Properties predicted by machine learning for real and hypothetical materials (not calculations).

## SrSnO3/Y0.5Bi0.5Al0.25Sc0.75O3 on Ca0.5Pb0.5HfO3(001)
an ML model of a dielectric-dependent hybrid+SOC results
remark: this method failed a lab check
valence band step from Y0.5Bi0.5Al0.25Sc0.75O3 to SrSnO3: -1.6 eV

## Ba0.5Ca0.5Hf0.25Sn0.75O3/AgTaO3, pseudomorphic on PbTiO3(001)
an ML model of a dielectric-dependent hybrid+SOC results
remark: this method failed a lab check
valence band step from AgTaO3 to Ba0.5Ca0.5Hf0.25Sn0.75O3: -1.2 eV

## BaSnO3/LaScO3, pseudomorphic on PbHf0.25Sn0.75O3(001)
an ML model of a dielectric-dependent hybrid+SOC results
remark: this method failed a lab check
valence band step from LaScO3 to BaSnO3: -0.6 eV

## SrTiO3/SrSn0.5Ti0.5O3, pseudomorphic on PbZrO3(001)
an ML model of a dielectric-dependent hybrid+SOC results
remark: this method failed a lab check
valence band step from SrSn0.5Ti0.5O3 to SrTiO3: 0.7 eV

## SrHfO3/KTa0.5Sb0.5O3, pseudomorphic on KNb0.5Sb0.5O3(001)
an ML model of a dielectric-dependent hybrid+SOC results
remark: this method failed a lab check
valence band step from KTa0.5Sb0.5O3 to SrHfO3: 0.2 eV

## β-Al1.5In0.5O3/β-Al0.5In0.25Ga1.25O3, pseudomorphic on β-Ga2O3(001)
an ML model of a dielectric-dependent hybrid+SOC results
remark: this method failed a lab check
valence band step from β-Al0.5In0.25Ga1.25O3 to β-Al1.5In0.5O3: -0.3 eV

## Sr0.5Pb0.5Zr0.75Hf0.25O3/KTa0.25Nb0.75O3, pseudomorphic on SrTiO3(001)
an ML model of a dielectric-dependent hybrid+SOC results
remark: this method failed a lab check
valence band step from KTa0.25Nb0.75O3 to Sr0.5Pb0.5Zr0.75Hf0.25O3: 1.1 eV

## β-Al0.75In0.25GaO3/β-Al0.75In0.5Ga0.75O3, pseudomorphic on β-AlGaO3(−201)
an ML model of a dielectric-dependent hybrid+SOC results
remark: this method failed a lab check
valence band step from β-Al0.75In0.5Ga0.75O3 to β-Al0.75In0.25GaO3: -0.3 eV